Approximate values: calculated results with some random noise added.

Here the shift of the band offsets (Ge less Si) for the O interstitial at the interface between Ge and the Si(110) substrate (0.8 x 10^14 cm^-2) is given by approximate r2SCAN as about 0.00 eV.
For antimony substituted for arsenic at the interface of In₀.₅Al₀.₅As grown on In₀.₅Ga₀.₅As(001) (1.44 x 10^14 cm^-2), the approximate r2SCAN shift of the band offsets (In0.5Al0.5As less In0.5Ga0.5As) is about 0.0 eV.
In the case of an interstitial chlorine atom at the interface of InAs grown on (001)-oriented GaSb (1.33 x 10^14 cm^-2), the shift of the band offsets (InAs less GaSb) from approximate HSE06 is 0.19 eV.
Estimated shift of the band offsets (Al0.25Ga0.75N less GaN) for antimony substituted for nitrogen at the interface of Al₀.₂₅Ga₀.₇₅N grown on GaN(0001) (2.85 x 10^14 cm^-2) (approximate r2SCAN): about -0.10 eV.
Applied to an interstitial oxygen impurity at the film-substrate interface of GaP on Si(001) (1.69 x 10^14 cm^-2), approximate r2SCAN gives the shift of the band offsets (GaP less Si) as about 0.05 eV.
The shift of the band offsets (Si0.5Ge0.5 less Si) obtained with approximate HSE06 for O as an interstitial at the interface of Si0.5Ge0.5 on Si(001) (1.69×10¹⁴ per cm²) (remark: the alloy is an ordered stand-in) is about 0.07 eV.
